Y2NiPtAl4 (space group Amm2)
functional: ML-DFT-r2SCAN
plasma frequency ωp: 3.74 eV

LiTi₁₆Ta₅C₁₄S₉ (space group No. 157)
functional: ML-DFT-r2SCAN
predicted bandgap energy: 0.00 eV

La3Pt4Ga7 (space group C2/m)
functional: ML-DFT-r2SCAN
plasma frequency ωp: 3.32 eV

Al₃BN₄ (space group No. 31)
functional: ML-DFT-r2SCAN
G: 159 GPa

W₀.₄₆S₀.₃Sb₀.₂₄ glass
functional: ML-r2SCAN with HSE06's shift
remark: a learned potential made the glass; this method failed a lab check
predicted optical band gap (Tauc): 1.84 eV

Ba₇Sr₉CaSn₂₁Pd (space group No. 63)
functional: ML-DFT-r2SCAN
incompressibility: 35.0 GPa

KYZrO₄ (space group No. 57)
functional: ML-DFT-HSE06
predicted bandgap energy: 5.35 eV

SrLa₂MnS₅ (space group No. 140), neutral Sr vacancy defect, Sr-rich conditions
functional: ML-DFT-r2SCAN
formation enthalpy: 6.39 eV

amorphous Fe79P14Ga7
functional: ML-DFT-r2SCAN
remark: a learned potential made the glass
density: 7.31 g/cc

Ba₆Sr₄Y₅B₁₀Cl₅O₃₀ (space group No. 4)
functional: ML-DFT-r2SCAN
electron band mass: 0.91 m_e

P63/mmc Ti(0001) on I4/mmm Sr4As2O(001)
functional: ML-r2SCAN+rVV10 with HSE06 band edges
remark: this method failed a lab check
electron barrier height: -0.11 eV

In0.625Ga0.375As0.1875P0.8125/In0.625Al0.375As on InP(001)
functional: ML-HSE06+SOC
remark: this method failed a lab check
conduction band offset ΔEc (positive if lower in In₀.₆₂₅Ga₀.₃₇₅As₀.₁₈₇₅P₀.₈₁₂₅): 0.04 eV